These calculated values have been blurred a little, so none is exact

approximate HSE06 run on 4H-SiC, substitutional Ge on the Si site paired with Ga at a site normally held by Si at nearest-neighbour distance finished: binding energy for Ga_Si(0) + Ge_Si(0) → Ga_Si–Ge_Si(0) = 0.13 eV
approximate HSE06 run on m-HfO2, copper interstitial beside a Ca_Hf substitution finished: ε(-1/-3) above the valence band maximum = 5.43 eV